Values estimated by a neural network for materials that may not exist (not calculations):

non-crystalline aluminum silicon magnesium oxide (Si/(Al+Si+Mg) = 0.38, Mg/(Al+Si+Mg) = 0.16)
functional: ML-r2SCAN
remark: a learned potential made the glass
static dielectric constant: 6.70